Estimates, from a fitted model

# ML-estimated ΔH_f [eV/atom]
Se4TiU -1.3
Pu2Te3 -1.4
K2O13U4 -3.1
Al3Pu -0.39
O6Pd2Th -1.7
NaO6PU -2.9
Nb2O8PuSr -3.2
Al3Po2 -0.21